Rough figures, taken from calculations and perturbed at random

{"formula": "zinc-blende InP", "case": "N replacing a P atom next to substitutional Sn on the In sublattice", "xc": "approximate HSE06", "reaction energy gain for N_P(0) + Sn_In(+1) → N_P–Sn_In(+1) [eV]": -0.19}
{"formula": "2H-MoS2", "sg": "P63/mmc", "case": "substitutional W on the Mo sublattice next to a vacant S site", "xc": "approximate HSE06", "neutral-state association energy [eV]": -0.37}
{"formula": "zinc-blende GaP", "case": "Te_P substitutional defect and one Te atom in place of a host P atom on neighbouring sites", "xc": "approximate HSE06", "binding energy for Te_P(+1) + Te_P(+1) → Te_P–Te_P(+2) [eV]": -0.47}
{"formula": "hafnon (HfSiO4)", "case": "V_O vacancy beside a F atom occupying an O site", "xc": "approximate HSE06", "remark": "the host may rearrange around F_O(-1)", "binding energy of the -3 complex [eV]": -0.05}
{"formula": "cubic BN", "case": "C substituting for B in the first coordination shell of C on the B sublattice", "xc": "approximate HSE06", "neutral complex dissociation energy [eV]": 1.89}
{"formula": "C-type Y2O3", "case": "Si_Y-O_i complex", "xc": "approximate HSE06", "complex binding energy, Si_Y(+1) + O_i(-2) → Si_Y–O_i(-1) [eV]": 0.67}
{"formula": "monoclinic Ga2O3", "case": "substitutional Li on the Ga site with a single C atom replacing O as its nearest neighbour", "xc": "approximate HSE06", "remark": "C_O–Li_Ga(+4) has rearranged away from the named sites", "binding energy (positive if they attract) (Fermi level at mid-gap) [eV]": 5.67}
{"formula": "baddeleyite-type HfO2", "case": "complex of Ba substituting for Hf and a Ta atom occupying a Hf site", "xc": "approximate HSE06", "remark": "the host may rearrange around Ba_Hf(0)", "binding energy of the neutral pair [eV]": 2.87}
{"formula": "c-In2O3", "case": "single F atom replacing O next to N at a site normally held by O", "xc": "approximate HSE06", "stabilization energy of the pair in F_O(+1) + N_O(-1) → F_O–N_O(0) [eV]": 0.48}
{"formula": "C", "sg": "Fd-3m", "case": "N on the C sublattice with a single N atom replacing C as its nearest neighbour", "xc": "approximate HSE06", "binding energy (positive if they attract) (Fermi level at the conduction band's bottom) [eV]": 2.75}
{"formula": "quartz (SiO2)", "sg": "P3221", "case": "interstitial F in the first coordination shell of one P atom in place of a host Si atom", "xc": "approximate HSE06", "remark": "P_Si–F_i(0) is lower with its parts further apart; F_i can rearrange into a lower defect", "binding energy of the 0 complex [eV]": 0.55}
{"formula": "wurtzite GaN", "sg": "P63mc", "case": "F on N's site next to Sc on Ga's site", "xc": "approximate HSE06", "binding energy (attraction positive) for F_N(+2) + Sc_Ga(0) → F_N–Sc_Ga(+2) [eV]": 0.62}
{"formula": "2H-WSe2", "case": "vacancy of W next to interstitial H", "xc": "approximate HSE06", "reaction energy gain for v_W(-1) + H_i(+1) → v_W–H_i(0) [eV]": 0.53}
{"formula": "Hf0.5Zr0.5O2 in hafnia's polar orthorhombic form, with Hf and Zr in alternate (001) planes", "case": "Sr on Hf's site next to Y on Hf's site", "xc": "approximate HSE06", "reaction energy gain for Sr_Hf(0) + Y_Hf(-1) → Sr_Hf–Y_Hf(-1) [eV]": 0.44}
{"formula": "2H-AlN", "case": "one Si atom in place of a host Al atom directly beside the Ti_Al substitutional defect", "xc": "approximate HSE06", "binding energy (attraction positive) for Si_Al(+1) + Ti_Al(0) → Si_Al–Ti_Al(+1) [eV]": -0.03}
{"formula": "4H-SiC", "case": "V_C-V_Si pair", "xc": "approximate HSE06", "remark": "v_Si can rearrange into a lower defect", "binding energy of the pair in charge state 0 [eV]": 4.11}
{"formula": "θ-Al2O3", "case": "substitutional Hf on the Al sublattice paired with a missing O atom", "xc": "approximate HSE06", "binding energy (attraction positive) for Hf_Al(-1) + v_O(0) → Hf_Al–v_O(-1) [eV]": 1.11}
{"formula": "zinc-blende ZnS", "case": "H at an interstitial site and a vacancy left by a missing Zn atom on neighbouring sites", "xc": "approximate HSE06", "neutral complex dissociation energy [eV]": 2.97}
{"formula": "monoclinic ZrO2", "sg": "P21/c", "case": "C on O's site next to Cl on O's site", "xc": "approximate HSE06", "remark": "a level of C_O–Cl_O may be missing", "pair binding energy (C_O(-2) + Cl_O(+1) → C_O–Cl_O(-1)) [eV]": 1.03}
{"formula": "rutile GeO2", "sg": "P42/mnm", "case": "Sb on Ge's site next to interstitial H", "xc": "approximate HSE06", "binding energy for E_F pinned at mid-gap [eV]": -0.3}
{"formula": "Ge-I", "case": "Bi_Ge substitution next to Ga in place of one Ge atom", "xc": "approximate HSE06", "equilibrium binding energy at mid-gap [eV]": 0.26}
{"formula": "diamond cubic Si", "sg": "Fd-3m", "case": "interstitial H immediately neighbouring Bi occupying one Si site", "xc": "approximate HSE06", "Fermi-level-dependent binding energy at mid-gap [eV]": 0.27}